Crystal & Symmetry & Functional & Cohesive energy with SOC [eV/atom] \\
\hline
orthorhombic O$_{3}$ZrIn$_{2}$P$_{2}$ & Pmmm, orthorhombic & ML-r²SCAN & 4.86 \\
hexagonal Sr$_{3}$Mg$_{2}$Ni$_{3}$Sn$_{10}$Pt$_{4}$ & P-6m2, hexagonal & ML-r²SCAN & 3.90 \\
tetragonal La$_{2}$Pb$_{4}$Sn$_{3}$Ge & P4$_{2}$/mmc, tetragonal & ML-r²SCAN & 3.20 \\
tetragonal Pd$_{12}$Ge$_{3}$P & P4/mmm, tetragonal & ML-r²SCAN & 4.38 \\
orthorhombic NiAg$_{2}$SnTeSe$_{8}$ & Pmm2, orthorhombic & ML-r2SCAN+rVV10 & 3.10 \\
hexagonal LuLiZr & P6$_{3}$mc, hexagonal & ML-r²SCAN & 3.72 \\
hexagonal Ba$_{12}$Sb$_{2}$PdN$_{3}$ & P6$_{3}$mc, hexagonal & ML-r2SCAN+rVV10 & 3.55 \\
monoclinic HfZrSb & C2/m, monoclinic & ML-r²SCAN & 5.29 \\